Re3B on Si(110) / ML-r2SCAN with HSE06 band edges (remark: this method failed a lab check) / Schottky barrier height for holes: 0.65 eV
Hf3YBi5 [P-3m1] / ML-r2SCAN+rVV10 / reflectivity at 633 nm: 50.5 %